Estimates from a network trained on simulations (not simulated directly).

Al$_{8}$Bi$_{4}$Te$_{3}$S$_{15}$(10$\bar{1}$) surface (C2), from the bulk band edges; ML-HSE06; ionization energy 6.49 eV
NbZnFeRhO$_{8}$ (R3); ML-r2SCAN (remark: without LO-TO splitting); highest zone-center phonon 770 cm⁻¹
amorphous Hf$_{0.78}$Ti$_{0.22}$O$_{2}$; ML-r²SCAN+rVV10 (remark: a learned potential made the glass); Young's modulus 146 GPa
C6H10NO5P (P-1), (010) surface; an ML model of the study of adsorption in HSE06 (starting from r²SCAN's structures); adsorption energy of F by HSE06 1.38 eV